Surrogate-model predictions

Q: What does ML-predicted HSE06 give for interstitial Sn diffusion in rhombohedral lithium tantalate (R3c, no. 161) (rhombohedral, doubly positive)?
A: The migration barrier is 1.73 eV.

Task: estimate the surrogate r²SCAN result for vacancy-mediated O diffusion on the C sublattice in hexagonal silicon carbide (P6_3mc, no. 186) (4H, singly positive).
Answer: migration barrier 3.77 eV

Task: estimate the estimated r²SCAN result for interstitial Ge diffusion in orthorhombic yttrium trifluoride (Pnma, no. 62) (orthorhombic, doubly positive).
Answer: migration barrier 1.48 eV

Task: estimate the ML-estimated HSE06 result for vacancy-mediated Ta diffusion on the Si sublattice in cubic silicon (Fd-3m, no. 227) (diamond-cubic, singly negative).
Answer: migration barrier 2.34 eV

Q: What does ML-estimated HSE06 give for vacancy-mediated Sb diffusion on the Ti sublattice in tetragonal titania (I4_1/amd, no. 141) (anatase, triply negative)?
A: The migration barrier is 2.66 eV.

Q: What does ML-predicted r²SCAN give for interstitial Mn diffusion in hexagonal silicon nitride (P6_3/m, no. 176) (β-phase, singly positive)?
A: The migration barrier is 0.19 eV.

Task: estimate the ML-estimated HSE06 result for interstitial Sc diffusion in cubic carbon (Fd-3m, no. 227) (diamond-cubic, singly positive).
Answer: migration barrier 2.02 eV

Q: What does estimated HSE06 give for interstitial Ru diffusion in cubic yttrium aluminum garnet (Ia-3d, no. 230) (garnet, net charge +4)?
A: The migration barrier is 1.52 eV.

Q: What does surrogate r²SCAN give for interstitial N diffusion in orthorhombic hafnium dioxide (Pca2_1, no. 29) (polar orthorhombic, singly positive)?
A: The migration barrier is 1.24 eV.

Task: estimate the surrogate HSE06 result for interstitial Re diffusion in cubic zinc(II) sulfide (F-43m, no. 216) (zinc-blende, singly positive).
Answer: migration barrier 1.29 eV

Task: estimate the ML-predicted HSE06 result for interstitial Br diffusion in hexagonal gallium(III) nitride (P6_3mc, no. 186) (wurtzite, triply positive).
Answer: migration barrier 1.46 eV

Task: estimate the estimated HSE06 result for Zn migration by the vacancy mechanism in ZrO2 (P21/c) (monoclinic, on Zr's site, paired with a vacancy of Zr, charge -6).
Answer: migration barrier 2.32 eV

Task: estimate the surrogate HSE06 result for interstitial Cr diffusion in cubic zinc telluride (F-43m, no. 216) (zinc-blende, doubly positive).
Answer: migration barrier 0.78 eV